Surrogate-model predictions

Formula, Theory, Work of separation [J/m²]
stannite Cu₂CdGeTe₄(110) grown on cubic SnF₃(110), surrogate r2SCAN+rVV10, 0.3